(100)-oriented monoclinic ZnMnZr<sub>3</sub>N<sub>5</sub> surface (C2/m); ML-RPBE; ΔE_OOH* (RPBE): 2.8 eV
Y9Bi2Te3S (P4/mmm); ML-r2SCAN; E<sub>f</sub>: -1.2 eV/atom